* Ta₄Ir in I4/m: ML-r2SCAN meta-GGA estimated VBM–CBM gap 0.0 eV
* Co₂Pt₉Ga in P4/mmm: ML-r2SCAN meta-GGA bulk elastic modulus 246 GPa
* VN (100) contact to monolayer SnS: ML-r²SCAN+rVV10 with HSE06 band edges (remark: this method failed a lab check) n-type barrier height 0.6 eV
* zirconium (Zr) in Im-3m, dilute Ge solute: ML-r2SCAN meta-GGA impurity solution energy relative to its pure element -1.1 eV
* YZn on AlGaN2(000-1): ML-r2SCAN meta-GGA interfacial energy σ 0.0 J/m^2
* BaCaZn2O2Se2 in P21/c, (010) surface, from the bulk band edges: ML-r2SCAN meta-GGA IP 5.0 eV
* amorphous silicon aluminum oxynitride (Si₀.₉₅Al₀.₀₅O₁.₃₁₇N₀.₄₃₉): ML-r²SCAN+rVV10 (remark: a learned potential made the glass) dens. 2.5 g/cc
* amorphous Hf₀.₅₂Sc₀.₄₈Ox: ML-r²SCAN with HSE06's shift (remark: a learned potential made the glass; this method failed a lab check) estimated Tauc gap energy ET 5.4 eV
* La₁₅InV₁₆O₆₄ in I-4m2: ML-GGA-PBEsol estimated VBM–CBM gap 3.1 eV
* Ba₃Hf₂SnN₆ in Cm: ML-r2SCAN meta-GGA bulk elastic modulus 99 GPa
* Tl₂SnF₆ in Fm-3m: ML-HSE06 hybrid DFT estimated VBM–CBM gap 5.5 eV
* BaGa₂GeN₄ in I-42m, V_Ge center: ML-HSE06 hybrid DFT (remark: further charges may be stable) trap level Et − Ev (-1/0) 2.0 eV